# Values estimated by a neural network for possibly hypothetical materials (not simulated directly)

CrMn6BiN2 (space group P4/mmm) by ML-r2SCAN meta-GGA -> interband ε2 (0.5 eV) 36.3
LaMg9AlAg12Sn (space group Pmmm) by ML-r2SCAN meta-GGA -> interband ε2 (0.5 eV) 126
CuRh3O6 (space group Cmmm, #65) by ML-r2SCAN meta-GGA -> interband ε2 (0.5 eV) 33.3
InPd7As2 (space group I4/mmm) by ML-r2SCAN meta-GGA -> interband ε2 (0.5 eV) 50
MgAg6Zn5 (space group Immm, #71) by ML-r2SCAN meta-GGA -> interband ε2 (0.5 eV) 45.3
CaCu6In6 (space group Immm, #71) by ML-r2SCAN meta-GGA -> interband ε2 (0.5 eV) 90
skutterudite RuSb3 by ML-r2SCAN meta-GGA -> interband ε2 (0.5 eV) 23.9
Mg4IrAl12 (space group Im-3m) by ML-r2SCAN meta-GGA -> interband ε2 (0.5 eV) 129
Ba3RuO7 (space group P4/mbm) by ML-r2SCAN meta-GGA -> interband ε2 (0.5 eV) 6.2
ScAlNiAg (space group F-43m, #216) by ML-r2SCAN meta-GGA -> interband ε2 (0.5 eV) 49
ZrRh3 (space group Pm-3m, #221) by ML-r2SCAN meta-GGA -> interband ε2 (0.5 eV) 25.6
Ba2CoGa2 (space group C2/m, #12) by ML-r2SCAN meta-GGA -> interband ε2 (0.5 eV) 43.9
BaFe5In2 (space group Immm, #71) by ML-r2SCAN meta-GGA -> interband ε2 (0.5 eV) 61
MnNi4Pd3 (space group I4/mmm, #139) by ML-r2SCAN meta-GGA -> interband ε2 (0.5 eV) 71
Ir2Al5 (space group P63/mmc) by ML-r2SCAN meta-GGA -> interband ε2 (0.5 eV) 19.5
ZrSb (space group P6_3/mmc, #194) by ML-r2SCAN meta-GGA -> interband ε2 (0.5 eV) 36.5